Within ML-r2SCAN, Sr$_{2}$MgAlN$_{3}$ (strontium magnesium aluminum nitride) (space group Cm, #8) is found to have a CBM effective mass of 0.37 m_e.
the triclinic CaGe$_{2}$O$_{5}$(010)/SnSe(010) [Cmcm] heterojunction was studied in ML-r²SCAN+rVV10 with HSE06 band edges, where its VBM of the film relative to the substrate equals -4.06 eV.
Within ML-r²SCAN+rVV10, Co2MnTe3 (space group Pmmn) is found to have a ΔE$_{f}$ of -0.16 eV/atom.
Within ML-r2SCAN, CrTi$_{3}$Te$_{8}$ (chromium titanium telluride) (space group C2/m, #12) is found to have a bulk modulus B$_{0}$ of 22.9 GPa.
GaIrV$_{2}$O$_{8}$ (gallium iridium vanadium oxide) (space group C2/m, #12) was studied in ML-r²SCAN+U, where its ΔE$_{f}$ equals -1.98 eV/atom.
an InAlAs$_{2}$ channel with an a-Si$_{0.8}$Lu$_{0.2}$O$_{1.38}$N$_{0.35}$ dielectric was studied in ML-r²SCAN with hybrid band edges (remark: a learned potential made the glass; this method failed a lab check), where its CBM of the insulator relative to the semiconductor equals 2.65 eV.
Within ML-r²SCAN+D3, melt-quenched amorphous Ge–As–Se (28 at.% Ge, 7 at.% As and 65 at.% Se) (remark: a learned potential made the glass) is found to have an estimated gap without tail states of 1.70 eV.
Ac$_{4}$Be$_{3}$O$_{9}$ (actinium beryllium oxide) (space group I2$_{1}$3, #199) was studied in ML-r2SCAN, where its effective mass of holes equals 3.9 m_e.
Within ML-r²SCAN+rVV10 with HSE06 band edges, Fd-3m YPt2(110) on C2/m BaBiO3(010) (remark: this method failed a lab check) is found to have an n-SBH of -0.29 eV.
Within ML-r²SCAN with HSE06 band edges, Ti on Ta's site in CaBi2Ta2O9 (space group Cmc21) (remark: further charges may be stable) is found to have a transition level ε(+/0) measured from the VBM of 0.70 eV.
Within ML-r2SCAN, v$_{\mathrm{V}}$ (q = 0) in Ti$_{6}$OV$_{5}$ (space group C2/m, #12) (under vanadium-rich conditions) is found to have an E$_{form}$ of 1.90 eV.
CsAlSe2O8 (space group P-3m1) was studied in ML-HSE06, where its estimated E$_{gap}$ equals 5.68 eV.